# ML estimates for real and hypothetical materials

With an ML model of a dielectric-dependent hybrid + SOC, we obtain for the interface of AgNbO3 with Ca0.5Ba0.5ZrO3 on CaTiO3(001) (remark: this method failed a lab check) a barrier height for electrons going from AgNbO3 to Ba0.5Ca0.5ZrO3 of 2.2 eV.
With ML-r2SCAN, we obtain for a (11-21) slab of Cu5Fe (No. 189) a surface energy γ of 1.7 J/m².
Calculations on a neutral S vacancy in TlBi3In7AlS18 (Pm) (S-rich) with ML-HSE06+D3 yield a formation energy of 0.7 eV.
Calculations on the (101) surface of Ta3Al2 (Fdd2) with ML-r2SCAN yield a r²SCAN adsorption energy of H of -1.2 eV.
With ML-r2SCAN+rVV10 with HSE06 band edges, we obtain for BiOI monolayer in contact with NiAl(110) (remark: this method failed a lab check) a Schottky barrier height for electrons of -0.2 eV.
With ML-r2SCAN, we obtain for La2Sc2Te3Se2P2 (P-1) an isotopically pure average lattice thermal conductivity at 300 K (r2SCAN, BTE) of 1.5 W/m-K.
With ML-r2SCAN with HSE06 band edges, we obtain for O vacancy in Gd2O3 (Ia-3) (in the growth that favours it most) (remark: further charges may be stable) a defect formation enthalpy with the Fermi energy at midgap of -1.2 eV.
With ML-r2SCAN+U, we obtain for SrMg6MnO8 (P4/mmm) a hole eff. mass of 2.3 mₑ.
Calculations on MoB on 4H-SiC(000-1) with ML-r2SCAN yield a specific interfacial energy of 2.4 J/m².
Calculations on F(S) in GeS2 (germanium disulfide) (No. 14) with ML-r2SCAN+rVV10 with HSE06 band edges (remark: further charges may be stable) yield an ε(0/-1) − Ev of 2.1 eV.
Calculations on the (010) surface of KLaCu2Sb2S6 (Pmn21) with an ML model of the study of adsorption in HSE06 (starting from r2SCAN's structures) yield a HSE06 adsorption energy of NH3 of -0.7 eV.
Calculations on amorphous Si83Ti12Sc5 oxynitride with 10% N with ML-r2SCAN (remark: a learned potential made the glass) yield an energy of formation of -2.7 eV/atom.